| Crystal | Symmetry | Case | Theory | Remark | Result |
|---|---|---|---|---|---|
| IrMn4 | P3121 | V_Ir× center, Ir-rich limit | ML-r2SCAN | - | ΔEf 2.5 eV |
| Co3Ni3SnTe7 | I4/mcm | - | ML-r2SCAN | - | B0 61 GPa |
| Ir2PtGa8 | Immm | - | ML-r2SCAN | - | plasma energy 4.2 eV |
| Nd3GdTl4O12 | C2 | - | ML-DD-r2SCANH with spin-orbit coupling | 4f levels left out | estimated electronic band gap 2.6 eV |
| AgZnGaSe3(010) slab | Cm | from the bulk band edges | ML-HSE06 | - | ionization potential 5.6 eV |
| monolayer h-BN in contact with ZrTe2 | - | - | ML-r2SCAN+rVV10 with HSE06 band edges | this method failed a lab check | electron injection barrier 3.9 eV |
| Ag6FeTiSe8 | P-42m | - | ML-HSE06 | - | estimated electronic band gap 0.0 eV |
| InxGa1−xAs (x = 0.9375)/AlAs interface on GaAs(001) | - | - | ML-HSE06+SOC | this method failed a lab check | valence band offset of In0.9375Ga0.0625As with respect to AlAs 0.9 eV |
| sodium trisilicate | Cmc21 | temperature: 300 | ML-r2SCAN | - | directionally averaged lattice thermal conductivity κl at 300 K for a monoisotopic composition (Peierls–Boltzmann equation, r2SCAN) 2.0 W/mK |
| Ti3NiGa2O | Fd-3m | V_Ti× center, Ti-rich limit | ML-r2SCAN | - | ΔEf 2.2 eV |
| YBr2Cl | C2/m | - | ML-r2SCAN+rVV10 | - | directionally averaged lattice thermal conductivity κl at 300 K for a monoisotopic composition (Peierls–Boltzmann equation, r2SCAN) 1.2 W/mK |
| La2CrGeN | P21/m | - | ML-r2SCAN | - | estimated electronic band gap 0.0 eV |
| TeTi in contact with a-ZrO2 | - | - | ML-r2SCAN | a learned potential made the glass; this method failed a lab check | metal gate effective work function 3.8 eV |
| TiMo2Al | P42/mmc | - | ML-r2SCAN | - | B0 187 GPa |
| UZrC2 | I41/amd | (101) surface | ML-r2SCAN | - | γ_surf 2.2 J m-2 |
| HfTl on amorphous HfO2 | - | - | ML-r2SCAN | a learned potential made the glass | W_sep (unrelaxed) 1.7 J m-2 |
| Th2(CN2)N2 | P-3m1 | - | ML-r2SCAN | without LO-TO splitting | highest phonon wavenumber at q = 0 (without LO–TO splitting) 2156 1/cm |
| PbTiO3/BaSnO3 on Ba0.5Pb0.5TiO3(001) | - | - | an ML model of a dielectric-dependent hybrid+SOC | this method failed a lab check | valence band offset of PbTiO3 with respect to BaSnO3 1.7 eV |
| Ca9Al2Ga6Ge2Ru2 | C2 | - | ML-r2SCAN | - | B0 52 GPa |
| Sr6SiSb2 | P-62m | - | ML-r2SCAN+rVV10 | - | plasma energy 0.9 eV |
| LiAlSi2As4 | I-4 | - | ML-HSE06 | - | estimated electronic band gap 1.7 eV |
| CsNaPo(112) slab | P4/nmm | - | ML-r2SCAN+rVV10 | - | γ_surf 0.3 J m-2 |
| BeInCrSe4 | Imma | - | ML-PBEsol | - | shear modulus 36 GPa |
| a-SiO2/a-HfO2 (oxide layer: 75% Yb + 25% Ce) | - | - | ML-r2SCAN | a learned potential made the glass; this method failed a lab check; the HfO2 is largely crystalline | Vt shift -0.30 V |
| monolayer h-BN in contact with NbS2 | - | - | ML-r2SCAN+rVV10 | - | Wad (unrelaxed) 0.3 J m-2 |
| MgNi2As4 | Cmcm | pair of As_Mg and Mg_As antisite defects, charge: 0 | ML-r2SCAN+rVV10 | - | E_f (close antisite pair) 1.6 eV |
| GdB6 on O-terminated diamond(001) | - | - | ML-r2SCAN | - | interfacial energy per unit area (γ_int) -4.0 J m-2 |
| Co7Ni2B(301) slab | Pnma | - | ML-r2SCAN | - | γ_surf 2.4 J m-2 |
| Cd0.5Mg0.5S0.625Se0.375/InP interface on Al0.375Ga0.625P(001) | - | - | ML-HSE06+SOC | this method failed a lab check | valence band offset of Cd0.5Mg0.5S0.625Se0.375 with respect to InP -1.2 eV |
| EuPt2Si2 | I4/mmm | - | ML-HSE06 | - | estimated electronic band gap 0.0 eV |
| Hf3SN6O22 | I-4 | - | ML-r2SCAN | - | static εr 8 |
| ordered Sr0.5Ca0.5Li2SiSe4(011) slab | I222 | from the bulk band edges | ML-r2SCAN+rVV10 | - | ionization potential 5.0 eV |